## Zn₃V₄(NbO₄)₆ in C2/c, no. 15
ML-r2SCAN+U and HSE06 results
integrated molar absorption coefficient of the strongest IR band: 4942 km/mol

## lutetium monosilicate in P2₁/c, no. 14
ML-r²SCAN results
integrated molar absorption coefficient of the strongest IR band: 745 km/mol

## CaLaCrSnS6 in Pc
ML-r2SCAN+U and HSE06 results
integrated molar absorption coefficient of the strongest IR band: 656 km/mol

## Al₃CdAg₃TeSe₆ in Pmn2₁, no. 31
ML-r2SCAN+rVV10 and r2SCAN results
integrated molar absorption coefficient of the strongest IR band: 582 km/mol

## Sr₂OSe in Pmn2₁, no. 31
ML-r2SCAN+rVV10 and r2SCAN results
integrated molar absorption coefficient of the strongest IR band: 446 km/mol

## Rb₂V(SO₄)F₃ in P1̄, no. 2
ML-r2SCAN+U and HSE06 results
integrated molar absorption coefficient of the strongest IR band: 1056 km/mol

## zinc tantalum fluoride (ZnTa₂F₁₂) in P1̄, no. 2
ML-r2SCAN+rVV10 and HSE06 results
integrated molar absorption coefficient of the strongest IR band: 770 km/mol

## Rb2UB2O7 in C2/c
ML-r²SCAN results
integrated molar absorption coefficient of the strongest IR band: 3227 km/mol

## TlAsO₂ in P2₁/c, no. 14
ML-r2SCAN+rVV10 and r2SCAN results
integrated molar absorption coefficient of the strongest IR band: 696 km/mol

## Lu₂SiSe₅ in C2/c, no. 15
ML-r²SCAN results
integrated molar absorption coefficient of the strongest IR band: 357 km/mol

## magnesium indium oxide (MgInO₂) in I4/mmm, no. 139
ML-r²SCAN results
integrated molar absorption coefficient of the strongest IR band: 1326 km/mol

## Cd₂Ag(PO₄)₂ in C2/m, no. 12
ML-r2SCAN and HSE06 results
integrated molar absorption coefficient of the strongest IR band: 2630 km/mol

## Mg(AlH₄)₂ in Fddd, no. 70
ML-r²SCAN results
integrated molar absorption coefficient of the strongest IR band: 2113 km/mol

## KP₄N₇ in Pnma, no. 62
ML-r²SCAN results
integrated molar absorption coefficient of the strongest IR band: 3710 km/mol

## Ca2NBr in R-3m
ML-r²SCAN results
integrated molar absorption coefficient of the strongest IR band: 1998 km/mol

## Mn2AlZn4Ni3Ge6O24 in P-1
ML-r2SCAN+U and HSE06 results
integrated molar absorption coefficient of the strongest IR band: 3049 km/mol